Machine-learning estimates, not calculations

Crystal  Method  Remark  Ideal work of separation (W$_{sep}$) [J/m^2]
cubic AuZn(100) on a β-TeO$_{3}$(01-12) substrate  ML-predicted r2SCAN+rVV10  this method failed a lab check: work of separation  3.83
face-centered cubic Pt(110) on a cubic NaCl(100) substrate  ML-predicted r2SCAN+rVV10  this method failed a lab check: work of separation  0.88
cubic KBr(100) on an orthorhombic ScAlN$_{2}$(010) [wurtzite (10-10)] substrate  ML-predicted r2SCAN+rVV10  -  0.59
4H-CdBr$_{2}$(0001) on a hexagonal InN(10-10) substrate  ML-predicted r2SCAN+rVV10  -  0.35
P63/mmc Ru(0001) on P4/mmm CuAu(101)  ML-predicted r2SCAN+rVV10  -  3.52
sulvanite-type Cu$_{3}$TaTe$_{4}$(110) on a chalcopyrite CuAlTe$_{2}$(110) substrate  ML-predicted r2SCAN+rVV10  -  0.57
orthorhombic YGe(010) on a hexagonal NaO(10-10) substrate  ML-predicted r2SCAN+rVV10  this method failed a lab check: work of separation  1.42
hexagonal Sc$_{5}$Ge$_{3}$(10-11) on an orthorhombic Ag$_{2}$BaSnS$_{4}$(001) substrate  ML-predicted r2SCAN+rVV10  this method failed a lab check: work of separation  1.83
cubic Ba$_{3}$SnO(110) on a cubic ScS(100) substrate  ML-predicted r2SCAN+rVV10  -  0.43
fcc Cu(100) on a trigonal Ti$_{3}$O(10-11) substrate  ML-predicted r2SCAN+rVV10  -  3.52
orthorhombic V$_{6}$Si$_{5}$(010) on a cubic ZrC(100) substrate  ML-predicted r2SCAN+rVV10  -  2.99
cubic PtSn$_{2}$(111) on a B1 HoS(100) substrate  ML-predicted r2SCAN+rVV10  -  1.22
rutile-type IrO$_{2}$(110) on a tetragonal AgLaOS(001) substrate  ML-predicted r2SCAN+rVV10  this method failed a lab check: work of separation  1.16
cubic CoSi$_{2}$(111) on an anti-ThCr2Si2-type Gd$_{2}$BiO$_{2}$(001) substrate  ML-predicted r2SCAN+rVV10  -  2.38
Fm-3m TbTe(100) on I4/mmm NbGa3(001)  ML-predicted r2SCAN+rVV10  -  1.54
Fm-3m Ca(100) on C2/m Ni3Sn4(20-1)  ML-predicted r2SCAN+rVV10  -  2.1